Machine-learning estimates, not calculations

Compound; Functional; Remark; Result
hexagonal Zr(10-10) deposited on cubic ZnS(100); estimated r²SCAN+rVV10; this method failed a lab check: work of separation; work of separation per unit area 2.81 J/m2
Be(0001) coating on RuSi(110) (caesium chloride structure); estimated r²SCAN+rVV10; this method has passed no lab check, and failed one on pairs that react; interface separation energy 3.18 J/m2
Y(0001) coating on TiO2(001) (anatase structure); estimated r²SCAN+rVV10; this method failed a lab check: a work of adhesion's change between two substrates; interface separation energy 2.84 J/m2
1T-PtTe2(0001) deposited on tetragonal NbP(001); estimated r²SCAN+rVV10; -; work of separation per unit area 2.29 J/m2
P-31m Ta2N(11-2-1) on Pbcm PbO(100); estimated r²SCAN+rVV10; this method failed a lab check: work of separation; work of separation per unit area 0.83 J/m2
D03 LaMg3(110) deposited on hexagonal TaB2(10-11); estimated r²SCAN+rVV10; -; work of separation per unit area 2.56 J/m2
trigonal Ni2In3(10-10) deposited on cubic HfRu(111); estimated r²SCAN+rVV10; -; work of separation per unit area 3.77 J/m2
cubic LaPb3(110) deposited on Co2Si-type Ni2Ge(100); estimated r²SCAN+rVV10; -; work of separation per unit area 1.98 J/m2